Estimates, from a fitted model

At room temperature the ML-estimated Vickers hardness of Zr2FeGe2 is approximately 15.3 gigapascals.